| Compound | Space group | Theory | E_f [eV atom⁻¹] |
|---|---|---|---|
| Zr2Ru2NbSi | Pmma | ML-DFT-r2SCAN | -0.64 |